# Machine-learning estimates for materials that may not exist (not first-principles results)

CaMg2S2Se [Cmc21] was studied in ML-r2SCAN meta-GGA, where its ion-clamped dielectric constant (r²SCAN) equals 4.0.